Estimates for ideal, clean interfaces

Crystal & Method & Work of separation [J/m²] \\
\hline
W (100) [Pm$\bar{3}$n] on top of La (100) [Fm$\bar{3}$m] & ML-predicted r2SCAN+rVV10 & 3.61 \\